ML-r2SCAN+rVV10 gives Te0.7Al0.3 glass (remark: a learned potential made the glass) a mass density ρ_m of 4.9 g/cm3.
ML-r²SCAN predicts that glassy B4Fe55Ta38Zr3 (remark: a learned potential made the glass) has a mass density ρ_m of 12.1 g/cm3.
ML-r2SCAN+rVV10 gives amorphous Sn57Ti37Ag6 oxide (remark: a learned potential made the glass) a mass density ρ_m of 5.8 g/cm3.
ML-r2SCAN+rVV10 predicts that Ge10In14Se72Te4 glass (remark: a learned potential made the glass) has a mass density ρ_m of 4.8 g/cm3.
ML-r2SCAN+rVV10 gives Ta0.77Ti0.14Te0.09O2.385 glass (remark: a learned potential made the glass) a mass density ρ_m of 6.9 g/cm3.
ML-r²SCAN gives glassy Ni48P33Ti19 (remark: a learned potential made the glass) a mass density ρ_m of 6.4 g/cm3.
ML-r2SCAN+rVV10 predicts that Hf0.61La0.28Sc0.11O1.805 glass (remark: a learned potential made the glass) has a mass density ρ_m of 7.9 g/cm3.
ML-r²SCAN gives glassy B23Mo5Ta15W57 (remark: a learned potential made the glass) a mass density ρ_m of 16.2 g/cm3.
ML-r2SCAN+rVV10 predicts that amorphous S58B27Zr15 oxide (remark: a learned potential made the glass) has a mass density ρ_m of 3.0 g/cm3.
ML-r2SCAN+rVV10 gives Sn0.5Zn0.38Al0.12O1.56 glass (remark: a learned potential made the glass) a mass density ρ_m of 6.0 g/cm3.
ML-r²SCAN gives glassy Ca11Fe62Si13Ta14 (remark: a learned potential made the glass) a mass density ρ_m of 7.5 g/cm3.
ML-r2SCAN+rVV10 gives amorphous Al55Zr42In3 oxide (remark: a learned potential made the glass) a mass density ρ_m of 4.4 g/cm3.